ML estimates for materials that may not exist

Formula  Symmetry  System  Theory  Remark  Result
Zn$_{4}$P$_{6}$ON$_{12}$  I$\bar{4}$3m, cubic  -  ML-r²SCAN  -  shear modulus 95 GPa
BaNb$_{2}$V$_{2}$O$_{11}$  Cc, monoclinic  -  ML-r²SCAN  -  bulk modulus 71 GPa
CdTe/Hg0.5625Mg0.4375Te on Zn0.125Cd0.875Te(001)  -  -  ML-HSE06 + SOC  this method failed a lab check  electron barrier from the first layer into the second -0.29 eV
MnCoGeTeO7  Imma  -  ML-r2SCAN+U and HSE06  -  static dielectric constant 12.5
ordered Mg$_{0.5}$Zn$_{0.5}$O  Pmc2$_{1}$, orthorhombic  magnesium vacancy migration, ion charge: 2, path: the easiest  ML-r2SCAN on a learned potential's paths  -  migration barrier 1.22 eV
palladium  Fm$\bar{3}$m, cubic  dilute Mn impurity  ML-r²SCAN  -  heat of solution from its element -1.64 eV
Sc$_{3}$RhS$_{6}$  R$\bar{3}$, rhombohedral  aluminum replacing scandium  ML-HSE06  further charges may be stable  transition level above valence band (0/-1) 2.04 eV
yttrium monoselenide contact on 6H-SiC (000$\bar{1}$)  -  -  ML-r²SCAN  -  interface energy 1.48 J/m²
tungsten (110)/rhodium silicide (001) (FeSi type) stack  -  -  ML-r2SCAN+rVV10  this method failed a lab check  work of separation 4.37 J/m²
Ta$_{2}$Zn$_{4}$Si$_{3}$Se$_{4}$S$_{8}$  P2$_{1}$/c, monoclinic  vacant selenium site, in the growth that favours it most  ML-r2SCAN+rVV10 with HSE06 band edges  further charges may be stable  formation energy with Fermi level in mid gap 2.11 eV
HfGa2 on InGaAs2(001)  -  -  ML-r2SCAN with HSE06 band edges  this method failed a lab check  electron barrier -0.13 eV
amorphous SiO$_{2}$/HfO$_{2}$ interface modified by an oxide layer of 50 at.% Ba and 50 at.% Nd on a cation basis  -  -  ML-r²SCAN  a learned potential made the glass; this method failed a lab check; the HfO2 is largely crystalline  threshold shift -1.039 V